ML-HSE06 gives a (202̄1) slab of trigonal LiIrS₂ [P3̄m1] (from the bulk band edges) an ionization potential (IP) of 5.22 eV.
ML-r2SCAN predicts that orthorhombic Mn₂AlSi [Pmmm] has an E_form of -0.28 eV atom⁻¹.